ML estimates for known or invented materials (not simulated directly):

tetragonal V$_{2}$RhCu (P4/mmm) was studied in ML-r2SCAN, where its absorption of a small sphere in water (700 to 1350 nm) equals 3.76 μm²/μm³.
ZrFe3C (Pm-3m) was studied in ML-r2SCAN, where its absorption of a small sphere in water (700 to 1350 nm) equals 5.12 μm²/μm³.
Within ML-r2SCAN, Mn5Ru4Rh (P4/mmm) is found to have an absorption of a small sphere in water (700 to 1350 nm) of 4.76 μm²/μm³.
Within ML-r2SCAN, tetragonal Hf$_{4}$RhAl (I422) is found to have an absorption of a small sphere in water (700 to 1350 nm) of 4.01 μm²/μm³.
NbPd5Al4 (P4/mmm) was studied in ML-r2SCAN, where its absorption of a small sphere in water (700 to 1350 nm) equals 3.78 μm²/μm³.
Within ML-r2SCAN, rhombohedral Sc$_{4}$Ni$_{2}$ZnGa (R$\bar{3}$m) is found to have an absorption of a small sphere in water (700 to 1350 nm) of 12.4 μm²/μm³.
tetragonal Mg$_{4}$Zn$_{3}$Ga$_{20}$NiPd$_{12}$ (I4) was studied in ML-r2SCAN, where its absorption of a small sphere in water (700 to 1350 nm) equals 3.77 μm²/μm³.
Within ML-r2SCAN, orthorhombic YbPd$_{2}$Al (Pnma) is found to have an absorption of a small sphere in water (700 to 1350 nm) of 5.32 μm²/μm³.
trigonal Sr$_{3}$ScSn$_{2}$O$_{9}$ (P$\bar{3}$m1) was studied in ML-r²SCAN+U, where its absorption of a small sphere in water (700 to 1350 nm) equals 5.29 μm²/μm³.
Within ML-r2SCAN, trigonal Mo$_{3}$V$_{8}$Sn (P3m1) is found to have an absorption of a small sphere in water (700 to 1350 nm) of 3.19 μm²/μm³.
Within ML-r2SCAN, trigonal Sn$_{2}$AlO$_{6}$ (P$\bar{3}$1m) is found to have an absorption of a small sphere in water (700 to 1350 nm) of 11.8 μm²/μm³.
orthorhombic Al$_{3}$Zn$_{13}$As$_{2}$RhF (Cmcm) was studied in ML-r2SCAN, where its absorption of a small sphere in water (700 to 1350 nm) equals 3.55 μm²/μm³.
monoclinic Mn$_{2}$Cu$_{3}$Ga$_{2}$ (C2/m) was studied in ML-r2SCAN, where its absorption of a small sphere in water (700 to 1350 nm) equals 4.82 μm²/μm³.
Within ML-r2SCAN, monoclinic Sr$_{2}$HfLaAs$_{4}$ (P2/m) is found to have an absorption of a small sphere in water (700 to 1350 nm) of 8.47 μm²/μm³.
orthorhombic Sr$_{3}$Cu$_{2}$B$_{7}$ (Cmmm) was studied in ML-r2SCAN, where its absorption of a small sphere in water (700 to 1350 nm) equals 8.7 μm²/μm³.
Within ML-r2SCAN, tetragonal Mg$_{7}$Ta$_{4}$In$_{28}$AgAu$_{4}$ (P4/mmm) is found to have an absorption of a small sphere in water (700 to 1350 nm) of 2.73 μm²/μm³.
Within ML-r2SCAN, hexagonal NZnGa (P$\bar{6}$m2) is found to have an absorption of a small sphere in water (700 to 1350 nm) of 6.41 μm²/μm³.
tetragonal Ta$_{4}$Nb$_{12}$Co$_{16}$Si$_{7}$Sn$_{21}$ (P4/mmm) was studied in ML-r2SCAN, where its absorption of a small sphere in water (700 to 1350 nm) equals 3.76 μm²/μm³.
Within ML-r2SCAN, monoclinic BaMg$_{9}$Ag$_{3}$ (C2/m) is found to have an absorption of a small sphere in water (700 to 1350 nm) of 3.01 μm²/μm³.
orthorhombic Hf$_{2}$ZrGeB$_{4}$Au (Immm) was studied in ML-r2SCAN, where its absorption of a small sphere in water (700 to 1350 nm) equals 5.22 μm²/μm³.
Within ML-r2SCAN, rhombohedral GaHfP$_{2}$ (R$\bar{3}$m) is found to have an absorption of a small sphere in water (700 to 1350 nm) of 7.70 μm²/μm³.
Within ML-r2SCAN, rhombohedral Ni$_{2}$LaZn$_{2}$Fe$_{2}$ (R$\bar{3}$m) is found to have an absorption of a small sphere in water (700 to 1350 nm) of 4.87 μm²/μm³.
triclinic Ta$_{4}$FeNi$_{5}$ (P$\bar{1}$) was studied in ML-r2SCAN, where its absorption of a small sphere in water (700 to 1350 nm) equals 4.11 μm²/μm³.
rhombohedral MgGa$_{4}$Si$_{2}$ (R$\bar{3}$m) was studied in ML-r2SCAN, where its absorption of a small sphere in water (700 to 1350 nm) equals 2.42 μm²/μm³.